Estimates, from a fitted model

Columns: ML-estimated unit-cell parameter c [Å]; ML-estimated thermal conductivity κ [W/(m K)]; ML-estimated formation enthalpy [eV/at.]
I-42m Cu2NiGeS4 is 10.39 3.0 -0.44
R-3m Ba0.91Sr0.09MnO3 is 12.21 2.4 -2.58
I41/a Ca0.2Sr0.8WO4 is 12.58 2.8 -2.78
P4/mbm Lu2Ni2Sn is 3.392 23 -0.61
R32 Ni2.85S2Pd0.15 is 8.20 25 -0.44
P-3m1 TaSbBe4 is 5.80 25 -0.13
P-3m1 Lu2NiS4 is 11.44 2.1 -1.71
P-6 La2Ca3Ag9As7 is 4.875 1.3 -0.65